Learned estimates of DFT results for known or invented materials.

When TiZrNH glass (atomic ratio Ti:Zr:N:H = 35:9:39:17, mass density 2.038 g cm⁻³) is calculated with ML-r2SCAN+rVV10 (remark: a learned potential made the glass), the formation energy is -1.5 eV/atom.
When GeSbTeSe glass (atomic ratio Ge:Sb:Te:Se = 10:22:51:17) is calculated with ML-r2SCAN+rVV10 (remark: a learned potential made the glass), the formation energy is 0.0 eV/atom.
We ran ML-r²SCAN on amorphous Co70Fe16Ni14 (remark: a learned potential made the glass) and found that its formation energy is 0.1 eV/atom.
We ran ML-r2SCAN+rVV10 on TeS glass (atomic ratio Te:S = 91:9) (remark: a learned potential made the glass) and found that its formation energy is 0.1 eV/atom.